Estimates, from a fitted model

# ML-estimated atomic volume [Å³]
LaMg2Ni2 | 20.3
MgSn3S6 | 22.6
Lu0.96Y0.04PO4 (No. 141) | 11.54
NaH8N3 | 9.27
SmV2Sn | 19.90
GaCoC2N3Br5 | 24.6
Li3Pt | 13.97
RbSiAsS4 | 26.3
BaK2V2CdO8 | 15.69
NiAs2H13C4NO6 (No. 2) | 9.59
Tb10Co2I15 | 35.4
H6Si3Se2SO3F3 | 15.29
Nd2Al3Mo4N3 | 15.18
MnBiO2I | 20.1
LuAs3O9 | 13.59
InH10C7N7 | 10.94
Cu2BiO4 | 12.00
Ba4Al4SnSe12 | 29.3
Nd3Si6N11 | 12.25
Si8As8O5 | 20.0
LaAgSe2 | 25.7
SmPt2N2 | 13.49
Ba3La2O5H2 | 18.33
Y0.4La0.6TlPd | 23.1
AsH20C20S12Cl6O4 | 13.82
SmAgSn | 24.1
In0.3Bi1.7Te3 | 33.4
Re0.05Tc0.95Br3 | 28.2
KNiAsSe4 (No. 148) | 25.8
F12O3Sb | 15.14
MgSiSb2 | 29.2
Na3SbN3O9F3 | 13.21